# Values estimated by a neural network for known or invented materials

PtIr3B (Pm-3m), (111) surface
functional: ML-r²SCAN+rVV10
workfunction: 5.7 eV

Fr4OsO4 (I4/m, no. 87)
functional: ML-r²SCAN+rVV10
ΔEf: -1.4 eV atom⁻¹

CaMg2Sc2WO9 (Cc, no. 9), V_Ca migration, ion charge: 2, path: the easiest
functional: ML-r²SCAN on a learned potential's paths
diffusion barrier: 2.2 eV

R-3 lutetium chloride (0001) with a Fm-3m nickel(111) overlayer
functional: ML-r²SCAN+rVV10
remark: this method failed a lab check
W_sep: 0.3 J/m2

YMgBiS4 (I222, no. 23)
functional: ML-r²SCAN
bulk elastic modulus: 59 GPa

Sr2Pt3O8 (R-3m, no. 166), oxygen-site vacancy (V_O)
functional: ML-HSE06
remark: further charges may be stable
(0/1-) defect level above the top of the valence band: 1.4 eV

Sc3Pt7Si4 (C2/m)
functional: ML-r²SCAN
plasma energy ħω_p: 2.8 eV

Zr-Si-B-O glass (cation ratio Zr:Si:B = 70:18:12)
functional: ML-r²SCAN+rVV10
remark: a learned potential made the glass
Young's modulus: 114 GPa

interface of Al0.75Ga0.25As0.6875Sb0.3125 with GaAs0.375Sb0.625, coherently strained to (001)-oriented InP
functional: ML-HSE06 + spin-orbit coupling
remark: this method failed a lab check
valence-band edge of the first layer above that of the second layer: -0.6 eV

cubic perovskite RbCaH3
functional: ML-r²SCAN
electron effective mass m*: 0.5 m_0

Rb3B3S10 (P-1), (112) surface, from the bulk band edges
functional: ML-r²SCAN
VBM depth below vacuum: 4.9 eV

TaPd9Ga2(110) slab (P4/mmm, no. 123)
functional: ML-r²SCAN
workfunction: 4.4 eV